Estimated by a model fitted to DFT

At the ML-predicted HSE06 hybrid DFT level, the beryllium-nitrogen pair (Be_{Ga}–N_{i}) in CuAu-type GaInAs2 (an ordered alloy) shows an Eb (isolated defects minus complex) for Be_{Ga}^1- + N_{i}^1+ ⇌ (Be_{Ga}-N_{i})^0 of 0.93 eV.
At the estimated HSE06 hybrid DFT level, the potassium-fluorine pair (K_{C}–F_{i}) in cubic carbon (space group #227) shows an Eb (isolated defects minus complex) for K_{C}^0 + F_{i}^1- ⇌ (K_{C}-F_{i})^1- of 2.81 eV.
According to ML-predicted HSE06 hybrid DFT, the carbon-carbon pair (C_{Si}–C_{Si}) in beta-silicon nitride has an Eb (isolated defects minus complex) for neutral defects of 0.48 eV.
According to ML-predicted HSE06 hybrid DFT, the arsenic-carbon pair (As_{Ga}–C_{Ga}) in β-gallium oxide has an Eb (isolated defects minus complex) for As_{Ga}^0 + C_{Ga}^1+ ⇌ (As_{Ga}-C_{Ga})^1+ of 0.97 eV.
At the ML-HSE06 hybrid DFT level, the oxygen-hydrogen pair (O_{Ge}–H_{i}) in zinc-blende SiGe (space group #216) (an ordered alloy) shows an Eb (isolated defects minus complex) for O_{Ge}^0 + H_{i}^1+ ⇌ (O_{Ge}-H_{i})^1+ of 2.01 eV.
According to ML-HSE06 hybrid DFT, the antimony-vacancy pair (Sb_{Ga}–V_{Ga}) in wurtzite gallium nitride (space group #186) has an Eb (isolated defects minus complex) for neutral defects of 5.39 eV.
According to ML-HSE06 hybrid DFT, the silicon-zinc pair (Si_{P}–Zn_{Ga}) in 3C-gallium phosphide has an Eb (isolated defects minus complex) for Si_{P}^1- + Zn_{Ga}^1- + h⁺ ⇌ (Si_{P}-Zn_{Ga})^1- of 0 eV.
According to ML-predicted HSE06 hybrid DFT, Ti on La's site next to interstitial N in rhombohedral LaAlO3 (space group R-3c) has an Eb (isolated defects minus complex) for Ti_{La}^1+ + N_{i}^1- ⇌ (Ti_{La}-N_{i})^0 of 1.4 eV.
At the surrogate HSE06 hybrid DFT level, I on O's site next to Y on Zr's site in HfZrO4 (space group Pc) (an ordered alloy) shows an Eb (isolated defects minus complex) for I_{O}^1- + Y_{Zr}^1- ⇌ (I_{O}-Y_{Zr})^2- of 0.23 eV.
According to estimated HSE06 hybrid DFT, the zirconium-carbon pair (Zr_{C}–C_{i}) in 4H-silicon carbide (space group #186) has an Eb (isolated defects minus complex) for Zr_{C}^1+ + C_{i}^2+ ⇌ (Zr_{C}-C_{i})^3+ of 1.47 eV.
According to ML-HSE06 hybrid DFT, the bromine-vacancy pair (Br_{O}–V_{O}) in baddeleyite-type hafnium oxide has an Eb (isolated defects minus complex) for Fermi energy at mid-gap of 0.57 eV.
According to ML-predicted HSE06 hybrid DFT, the lithium-sodium pair (Li_{i}–Na_{i}) in monoclinic IGZO (space group #10) (an ordered alloy) has an Eb (isolated defects minus complex) for Li_{i}^1+ + Na_{i}^1+ ⇌ (Li_{i}-Na_{i})^2+ of -0.2 eV.
At the surrogate HSE06 hybrid DFT level, the iron-phosphorus pair (Fe_{Al}–P_{N}) in wurtzite aluminum nitride (space group #186) shows an Eb (isolated defects minus complex) for Fe_{Al}^1+ + P_{N}^2+ ⇌ (Fe_{Al}-P_{N})^3+ of 1.03 eV.
At the ML-HSE06 hybrid DFT level, the tin-tellurium pair (Sn_{Si}–Te_{O}) in low quartz (silica) shows an Eb (isolated defects minus complex) for Fermi energy at the conduction band edge of 0.96 eV.
According to estimated HSE06 hybrid DFT, interstitial Be next to interstitial H in 2H-MoS2 (space group P63/mmc) has an Eb (isolated defects minus complex) for Be_{i}^1+ + H_{i}^0 ⇌ (Be_{i}-H_{i})^1+ of 1.71 eV.
At the ML-predicted HSE06 hybrid DFT level, C on Hf's site next to Cl on O's site in HfSiO4 (space group I41/amd) shows an Eb (isolated defects minus complex) for Fermi energy at the valence band edge of 1.06 eV.
According to ML-HSE06 hybrid DFT, the hafnium-antimony pair (Hf_{Zn}–Sb_{Zn}) in wurtzite zinc oxide (space group #186) has an Eb (isolated defects minus complex) for Hf_{Zn}^2+ + Sb_{Zn}^1+ ⇌ (Hf_{Zn}-Sb_{Zn})^3+ of -0.76 eV.
At the ML-predicted HSE06 hybrid DFT level, the indium-sulfur pair (In_{Al}–S_{O}) in theta-alumina shows an Eb (isolated defects minus complex) for neutral defects of 0.2 eV.
At the ML-estimated HSE06 hybrid DFT level, the magnesium-silicon pair (Mg_{Ge}–Si_{Ge}) in α-quartz germanium dioxide shows an Eb (isolated defects minus complex) for Mg_{Ge}^1+ + Si_{Ge}^0 ⇌ (Mg_{Ge}-Si_{Ge})^1+ of 0.58 eV.
At the ML-HSE06 hybrid DFT level, the boron-selenium pair (B_{W}–Se_{S}) in 2H-tungsten disulfide shows an Eb (isolated defects minus complex) for B_{W}^3- + Se_{S}^0 ⇌ (B_{W}-Se_{S})^3- of 0.01 eV.
At the ML-estimated HSE06 hybrid DFT level, the hafnium-magnesium pair (Hf_{B}–Mg_{B}) in h-boron nitride (space group #194) shows an Eb (isolated defects minus complex) for Hf_{B}^1+ + Mg_{B}^1+ ⇌ (Hf_{B}-Mg_{B})^2+ of 0.57 eV.
According to ML-estimated HSE06 hybrid DFT, the tungsten-vacancy pair (W_{Ga}–V_{As}) in zinc-blende gallium arsenide (space group #216) has an Eb (isolated defects minus complex) for W_{Ga}^1+ + V_{As}^1- ⇌ (W_{Ga}-V_{As})^0 of 1.46 eV.
According to ML-predicted HSE06 hybrid DFT, Na on La's site next to interstitial Na in hexagonal La2O3 (space group P-3m1) has an Eb (isolated defects minus complex) for Na_{La}^0 + Na_{i}^1+ ⇌ (Na_{La}-Na_{i})^1+ of 0.55 eV.
At the ML-predicted HSE06 hybrid DFT level, the palladium-tin pair (Pd_{Si}–Sn_{Si}) in diamond cubic silicon (space group #227) shows an Eb (isolated defects minus complex) for Fermi energy at the valence band edge of 0.24 eV.
According to surrogate HSE06 hybrid DFT, B on In's site next to Cu on In's site in bixbyite In2O3 (space group Ia-3) has an Eb (isolated defects minus complex) for B_{In}^0 + Cu_{In}^2- ⇌ (B_{In}-Cu_{In})^2- of 0.15 eV.
According to estimated HSE06 hybrid DFT, the calcium-phosphorus pair (Ca_{In}–P_{In}) in zinc-blende indium phosphide has an Eb (isolated defects minus complex) for neutral defects of 1.59 eV.
According to ML-estimated HSE06 hybrid DFT, the calcium-germanium pair (Ca_{Si}–Ge_{Si}) in orthorhombic disilicon dinitride oxide (space group #36) has an Eb (isolated defects minus complex) for Ca_{Si}^1- + Ge_{Si}^0 ⇌ (Ca_{Si}-Ge_{Si})^1- of 0.23 eV.
According to ML-estimated HSE06 hybrid DFT, the indium-zinc pair (In_{Ge}–Zn_{Ge}) in diamond-cubic germanium has an Eb (isolated defects minus complex) for neutral defects of 0.06 eV.
At the ML-HSE06 hybrid DFT level, the rhenium-nitrogen pair (Re_{Ga}–N_{i}) in gallium antimonide-I shows an Eb (isolated defects minus complex) for Fermi energy at mid-gap of 0.63 eV.
At the ML-HSE06 hybrid DFT level, the fluorine-manganese pair (F_{i}–Mn_{i}) in baddeleyite (zirconia) shows an Eb (isolated defects minus complex) for Fermi energy at mid-gap of 0.77 eV.
According to ML-HSE06 hybrid DFT, the bromine-nitrogen pair (Br_{Se}–N_{Se}) in 2H-tungsten diselenide has an Eb (isolated defects minus complex) for Fermi energy at the conduction band edge of 0.54 eV.